{"compound": "Ir5Co3", "space_group": "Cmmm, No. 65", "method": "ML-DFT (PBEsol)", "resistivity ρ at 300 K [μΩ cm]": 22.6}
{"compound": "In0.1875Ga0.8125As0.6875Sb0.3125/In0.3125Al0.6875As0.875P0.125, strained to In0.875Al0.125As (110)", "method": "ML-HSE06 with spin–orbit coupling", "remark": "this method failed a lab check", "Ec(In0.3125Al0.6875As0.875P0.125) - Ec(In0.1875Ga0.8125As0.6875Sb0.3125) [eV]": 0.52}
{"compound": "non-crystalline GaSbTe (atomic ratio Ga:Sb:Te = 57:11:32)", "method": "ML-DFT (r2SCAN)", "remark": "a learned potential made the glass", "ε(0)": 20.5}
{"compound": "Ta3N2", "space_group": "C2/c, No. 15", "system": "V_{Ta}^× center, Ta-rich conditions", "method": "ML-DFT (r2SCAN)", "ΔEf [eV]": 2.09}
{"compound": "BaMn2O(AsO4)2", "space_group": "C2", "system": "Ba migration by the vacancy mechanism, charge: 2, path: the easiest", "method": "ML-r²SCAN+U on a learned potential's paths", "migration barrier Em [eV]": 1.94}
{"compound": "Pb(111)/IrSi(011)", "method": "ML-r²SCAN+rVV10", "remark": "this method failed a lab check", "work of separation [J m⁻²]": 1.55}
{"compound": "Bi3Pd", "space_group": "Im-3, No. 204", "method": "ML-DFT (r2SCAN)", "shear modulus [GPa]": 20.4}
{"compound": "ordered Si0.75Sn0.25Te0.5Se1.5", "space_group": "P6_3cm, No. 185", "system": "temperature: 300", "method": "ML-DFT (r2SCAN)", "κL (avg., isotopically pure, 300 K, r2SCAN-BTE) [W/(m K)]": 1.75}
{"compound": "Ti4PbBa3O12", "space_group": "Pm, No. 6", "method": "ML-DFT (r2SCAN)", "shear modulus [GPa]": 65}
{"compound": "Pnma TlAgTe(001) on I-42d CuBSe2(101)", "method": "ML-r²SCAN+rVV10 with HSE06 band edges", "Ev(TlAgTe) - Ev(CuBSe2) [eV]": 0.14}
{"compound": "bilayer P3TeI7", "method": "ML-r²SCAN+rVV10", "remark": "this method failed a lab check", "work of separation [J m⁻²]": 0.228}
{"compound": "non-crystalline Si–Li–Y–O (26.4 at.% Si, 6.3 at.% Li, 4.5 at.% Y and 62.8 at.% O)", "method": "ML-r²SCAN+rVV10", "remark": "a learned potential made the glass", "mass per unit volume [g/cc]": 2.67}
{"compound": "GeHfV2N2", "space_group": "P6_3/mmc, No. 194", "method": "ML-DFT (r2SCAN)", "estimated Eg [eV]": 0.00}
{"compound": "Ca8Sb5Br", "space_group": "I-4, No. 82", "system": "(110) surface plane", "method": "ML-r²SCAN+rVV10", "surface formation energy [J m⁻²]": 0.77}
{"compound": "Ti6TaTc2", "space_group": "C2/m", "system": "(100) surface", "method": "an ML model of the study of adsorption in HSE06 (starting from r²SCAN+rVV10's structures)", "H adsorption energy (HSE06) [eV]": -1.15}
{"compound": "Ti5GeSi2", "space_group": "Cmcm", "system": "(010) surface", "method": "ML-RPBE", "carbon adsorption energy calculated with the RPBE functional [eV]": 1.37}
{"compound": "Pm-3n V3Sb(110)/Pm-3m RbCaF3(100) interface", "method": "ML-r²SCAN+rVV10", "remark": "this method failed a lab check", "work of separation [J m⁻²]": 1.21}
{"compound": "PdLa2Si3", "space_group": "P6/mmm, No. 191", "system": "(0001) surface plane", "method": "ML-DFT (r2SCAN)", "surface formation energy [J m⁻²]": 1.55}
{"compound": "SnBa2", "space_group": "Pnma, No. 62", "system": "C_{Sn} center", "method": "ML-r²SCAN with HSE06 band edges", "remark": "further charges may be stable", "trap level Et − Ev (+1/0) [eV]": 0.18}
{"compound": "GaLaTeO6", "space_group": "P2_12_12_1, No. 19", "method": "ML-hybrid DFT (HSE06)", "estimated Eg [eV]": 4.88}
{"compound": "R-3m RbSmSe2(10-14)/R-3 ZnSnF6(01-12)", "method": "ML-r²SCAN+rVV10 with HSE06 band edges", "remark": "4f levels left out", "Ev(RbSmSe2) - Ev(ZnSnF6) [eV]": 5.61}
{"compound": "Al2GaP3", "space_group": "Imm2, No. 44", "system": "V_{Al}^× center, Al-rich conditions", "method": "ML-DFT (r2SCAN)", "ΔEf [eV]": 5.43}
{"compound": "Rb5SrGeSb5P12O48", "space_group": "P2/m, No. 10", "method": "ML-DFT (r2SCAN)", "estimated Eg [eV]": 3.59}
{"compound": "non-crystalline GaGeSiSe (atomic ratio Ga:Ge:Si:Se = 30:21:11:38)", "method": "ML-r²SCAN+D3", "remark": "a learned potential made the glass", "formation energy E_f [eV atom⁻¹]": -0.32}
{"compound": "CoPd2Sn2", "space_group": "Ibam", "system": "(010) surface", "method": "ML-RPBE", "hydrogen adsorption energy calculated with the RPBE functional [eV]": 0.08}
{"compound": "GaIrFe14", "space_group": "Cmmm, No. 65", "system": "(010) surface plane", "method": "ML-DFT (r2SCAN)", "work function φ [eV]": 4.69}
{"compound": "Ag(111)/ML GeS contact", "method": "ML-r²SCAN+rVV10 with HSE06 band edges", "remark": "this method failed a lab check", "n-type Schottky barrier [eV]": 0.90}
{"compound": "12H AlON polytypoid (Al6O3N4)", "space_group": "P6_3/mmc, No. 194", "method": "ML-DFT (r2SCAN)", "high-frequency dielectric constant": 3.73}
{"compound": "AlIr3Zr2", "space_group": "R-3m, No. 166", "method": "ML-r²SCAN, quasi-harmonic to first order", "r2SCAN-calculated average linear thermal expansivity at room temperature [×10⁻⁶ K⁻¹]": 7.8}
{"compound": "ZnAl5Ge9P12", "space_group": "P-1, No. 2", "system": "(12-2) surface plane", "method": "ML-DFT (r2SCAN)", "surface formation energy [J m⁻²]": 0.90}
{"compound": "P-3m1 MgBr2(0001)/Pnma Bi2S3(100) interface", "method": "ML-r²SCAN+rVV10", "remark": "this method failed a lab check", "work of separation [J m⁻²]": 0.18}
{"compound": "Hg2Mn(OH)4Cl2", "space_group": "P4mm", "method": "ML-r²SCAN+rVV10 and HSE06", "static relative permittivity": 8.6}